formula, functional, remark, estimated Tauc gap [eV]
non-crystalline 75MgO·25Bi₂O₃, ML-r2SCAN with HSE06's shift, a learned potential made the glass; this method failed a lab check, 3.29
non-crystalline 47.6ZnO·44.3CaO·8.1Ta₂O₅, ML-r2SCAN with HSE06's shift, a learned potential made the glass; this method failed a lab check, 3.98
non-crystalline 33.3Ta₂O₅·66.7GeO₂, ML-r2SCAN with HSE06's shift, a learned potential made the glass; this method failed a lab check, 4.99
amorphous In14As8Se78, ML-r2SCAN with HSE06's shift, a learned potential made the glass; this method failed a lab check, 1.33